Machine-learning estimates, not calculations

Formula & Functional & Remark & Result \\
\hline
cubic Cu3Au(111)/tetragonal SnO(001) junction & ML-r2SCAN+rVV10 & this method failed a lab check: work of separation & ideal work of separation (W_sep) 1.22 J/m2 \\
hexagonal CrSb(10-10)/bcc Mo(100) junction & ML-r2SCAN+rVV10 & - & ideal work of separation (W_sep) 3.59 J/m2 \\
face-centered cubic Ag(111)/α-W(110) junction & ML-r2SCAN+rVV10 & - & ideal work of separation (W_sep) 3.14 J/m2 \\
tetragonal CuAl2(110)/hexagonal Mo2GaC(0001) junction & ML-r2SCAN+rVV10 & - & ideal work of separation (W_sep) 4.2 J/m2 \\
Pnma SnSe(100) on I4122 CdAs2(100) & ML-r2SCAN+rVV10 & - & ideal work of separation (W_sep) 0.59 J/m2 \\
interface between Pt(111) and Ti-terminated Mn5Si3-structured Ti5Si3(10−11) & ML-r2SCAN+rVV10 & this method has passed no lab check, and failed one on pairs that react & separation work 5.42 J/m2 \\
hexagonal Hf5Al3N(10-10)/monoclinic Nb2Se3(10-1) junction & ML-r2SCAN+rVV10 & - & ideal work of separation (W_sep) 1.45 J/m2 \\
P-6m2 MoP(10-11) on P63/mmc Nb2GaC(0001) & ML-r2SCAN+rVV10 & - & ideal work of separation (W_sep) 4.75 J/m2 \\
tetragonal Ba2PbO4(001)/sulvanite-type Cu3TaTe4(100) junction & ML-r2SCAN+rVV10 & - & ideal work of separation (W_sep) 0.79 J/m2 \\
hexagonal ZrNi3(10-10)/cubic ZrRh3(110) junction & ML-r2SCAN+rVV10 & - & ideal work of separation (W_sep) 4.34 J/m2 \\
cubic HfN(100)/cubic BP(100) junction & ML-r2SCAN+rVV10 & this method failed a lab check: work of separation & ideal work of separation (W_sep) 3.03 J/m2 \\
rhombohedral AlF3(0001)/trigonal ZrS2(0001) junction & ML-r2SCAN+rVV10 & - & ideal work of separation (W_sep) 0.15 J/m2 \\
tetragonal InBi(001)/monoclinic ZnAs2(100) junction & ML-r2SCAN+rVV10 & this method failed a lab check: work of separation & ideal work of separation (W_sep) 0.46 J/m2 \\
Fd-3m LaRu2(111) on I41/amd YSi2(001) & ML-r2SCAN+rVV10 & - & ideal work of separation (W_sep) 2.91 J/m2 \\
antiperovskite Ti3InN(100)/tetragonal MnIr(110) junction & ML-r2SCAN+rVV10 & - & ideal work of separation (W_sep) 4.21 J/m2 \\
monoclinic Ir4Si5(100)/cubic Sc3InN(111) junction & ML-r2SCAN+rVV10 & - & ideal work of separation (W_sep) 3.28 J/m2 \\